Approximate values from a learned model for real and hypothetical materials (not first-principles results):

[ML-r2SCAN meta-GGA] BaCaAgIn (space group F-43m): average sound speed v_avg = 1.7 km s⁻¹
[ML-r2SCAN meta-GGA] P2Po2O9 (space group Cc): average sound speed v_avg = 2.9 km s⁻¹
[ML-r2SCAN meta-GGA] ScTiMn2Al4Ag2 (space group I4/mmm): average sound speed v_avg = 3.6 km s⁻¹
[ML-r2SCAN meta-GGA] Ca2Au6Sb5 (space group I4/mmm): average sound speed v_avg = 1.21 km s⁻¹
[ML-r2SCAN meta-GGA] V2Zn4InYb3 (space group R3m): average sound speed v_avg = 2.4 km s⁻¹
[ML-r2SCAN meta-GGA] Ti4MgNiP2 (space group Pm): average sound speed v_avg = 4.5 km s⁻¹
[ML-r2SCAN meta-GGA] Hf3Mg2Ge10 (space group P-1): average sound speed v_avg = 2.9 km s⁻¹
[ML-r2SCAN meta-GGA] Nb6MnIr (space group Amm2): average sound speed v_avg = 2.9 km s⁻¹
[ML-r2SCAN meta-GGA] Pt2GaBi (space group P-6m2): average sound speed v_avg = 1.9 km s⁻¹
[ML-r2SCAN+rVV10] Ag4GeBiF11 (space group P2_1/c): average sound speed v_avg = 1.4 km s⁻¹
[ML-r2SCAN meta-GGA] Sn7AsRu4 (space group C222_1): average sound speed v_avg = 3.0 km s⁻¹
[ML-r2SCAN meta-GGA] Cd3Ag3SbP2 (space group P-62m): average sound speed v_avg = 2.0 km s⁻¹
[ML-r2SCAN meta-GGA] Y12Ni5Bi (space group Immm): average sound speed v_avg = 2.3 km s⁻¹
[ML-r2SCAN+rVV10] C24H28B2Cl16O2Sr (space group P-1): average sound speed v_avg = 1.8 km s⁻¹
[ML-r2SCAN meta-GGA] O4SnN3 (space group P6_3/mmc): average sound speed v_avg = 2.4 km s⁻¹
[ML-r2SCAN meta-GGA] La9MgAl3Ga6Au2 (space group P1): average sound speed v_avg = 2.2 km s⁻¹